# Surrogate-model predictions for possibly hypothetical materials (not first-principles results)

According to ML-r²SCAN with HSE06's shift, La₀.₄₇Ta₀.₁₉Ti₀.₁₉Al₀.₁₅O₁.₇₈ glass (remark: a learned potential made the glass; this method failed a lab check) has a predicted Tauc gap of 4.7 eV. At the ML-r²SCAN with HSE06's shift level, amorphous P20Sb6Te24S50 (remark: a learned potential made the glass; this method failed a lab check) shows a predicted Tauc gap of 1.2 eV. At the ML-r²SCAN with HSE06's shift level, K₀.₁₇Ge₀.₀₈Te₀.₅₂S₀.₂₃ glass (remark: a learned potential made the glass; this method failed a lab check) shows a predicted Tauc gap of 0.9 eV. At the ML-r²SCAN with HSE06's shift level, La₀.₁₈Se₀.₇₅S₀.₀₇ glass (remark: a learned potential made the glass; this method failed a lab check) shows a predicted Tauc gap of 1.6 eV. According to ML-r²SCAN with HSE06's shift, amorphous P74Zn26 oxide (remark: a learned potential made the glass; this method failed a lab check) has a predicted Tauc gap of 6.2 eV. According to ML-r²SCAN with HSE06's shift, Ge₀.₁₇As₀.₃₅Te₀.₂₈Se₀.₂ glass (remark: a learned potential made the glass; this method failed a lab check) has a predicted Tauc gap of 0.9 eV. According to ML-r²SCAN with HSE06's shift, lanthanum silicon hafnium oxynitride glass (Si/(La+Si+Hf) = 0.29, Hf/(La+Si+Hf) = 0.24, N/(N+O) = 0.23) (remark: a learned potential made the glass; this method failed a lab check) has a predicted Tauc gap of 4.1 eV. According to ML-r²SCAN with HSE06's shift, barium zirconium hafnium oxynitride glass (Zr/(Ba+Zr+Hf) = 0.33, Hf/(Ba+Zr+Hf) = 0.31, N/(N+O) = 0.49) (remark: a learned potential made the glass; this method failed a lab check) has a predicted Tauc gap of 3.0 eV.